Approximate values from a learned model (not first-principles results)

compound	space group	system	functional	remark	result
RhCaSO6	P312	-	ML-DFT-r2SCAN	-	electron effective mass 8.9 m_e
potassium oxalate	Pbam	-	ML-DFT-r2SCAN	-	mean linear thermal expansion at 300 K 25.6 ppm/K
monolayer GaSe on Ni(111)	-	-	ML-r²SCAN+rVV10	-	unrelaxed work of separation 0.93 J/m²
N28O8Si64 glass (density 2.295 g/cm³)	-	-	ML-r²SCAN+rVV10	a learned potential made the glass	Young's modulus 125 GPa
TlZn2CuS4	I-42m	(101) surface, from the bulk band edges	ML-DFT-HSE06	-	ionization potential 6.00 eV
Al0.8125Ga0.1875As/In0.125Ga0.875P on GaAs(001)	-	-	ML-HSE06 + SOC	this method failed a lab check	hole barrier from the first layer into the second -0.13 eV
Ga(010)–Nb-ended aluminium diboride-structured NbB2(0001) interface	-	-	ML-r²SCAN+rVV10	this method failed a lab check	work of separation 3.73 J/m²
Y2GaMoN2	C2/m	neutral Ga vacancy, Ga-rich	ML-DFT-r2SCAN	-	formation energy 1.99 eV
MnLi3Na3Se4	P-1	(100) surface	ML-DFT-r2SCAN	-	ionization potential 3.99 eV
CuBe2GaS4	Pmn21	-	ML-r²SCAN+rVV10	-	bulk modulus 94 GPa
Sn3Cu3Al21Mn8	Pmm2	-	ML-DFT-r2SCAN	-	bulk modulus 93 GPa
ordered Mg0.25Hg0.25Zn0.5S	I-42m	(102) surface	ML-r²SCAN+rVV10	-	ionization potential 6.32 eV